# Machine-learning estimates for real and hypothetical materials (not simulated directly)

We ran ML-r²SCAN with hybrid band edges on amorphous Ti0.9Ba0.1O1.9 on 3C-SiC (remark: a learned potential made the glass; this method failed a lab check) and found that its electron injection barrier is 1.00 eV.